To the reader: each result here is what a machine-learned model estimates the named functional would give, not a calculation or measurement. Some random noise has been added.

Method: surrogate r²SCAN; property: bulk-to-interface segregation energy; structure: a-Al0.8Y0.2O1.5 on Ge(001) with indium on the Ge sublattice at the interface (remark: an idealized interface; a learned potential made the glass); value: -0.7 eV.
Evaluating the work of separation (relaxed separated slabs minus the joined interface, per unit area, with the impurity on its preferred side) for the Co(0001)/Y2SiO5(001) interface after the addition of boron at a dose of 1.0e15 cm^-2 (remark: not checked against measurements) with surrogate r²SCAN gives about 1.53 J/m².
The surrogate r²SCAN functional places the relaxed film-substrate work of separation for the interface between Hf(0001) and Mo-terminated Mo3Si(110) containing a sheet density of 3.0e14 oxygen atoms per cm² (remark: not checked against measurements) at 3.3 J/m².
Our surrogate r2SCAN+rVV10 estimate of the work of adhesion (energy per area to part the interface into relaxed surfaces, leaving the impurity where the energy is lower) for the Mo(110)-on-ZrN(110) interface carrying 1 ML of boron (remark: this method has passed no lab check, and failed one on pairs that react) is 4.6 J/m².
For reference, the surrogate HSE binding energy (positive if they attract) (between neutral defects) for a substitutional Ge impurity neighboring Pt at an interstitial site (Ge_Si–Pt_i) in Si is about 0.1 eV.
